Estimated by a model fitted to DFT

Formula & System & Theory & Remark & (+1/0) donor level below the conduction band [eV] \\
\hline
c-silicon & defect pair of substitutional S and a Be interstitial & ML-HSE06 & shallow levels aren't counted & 0.4 \\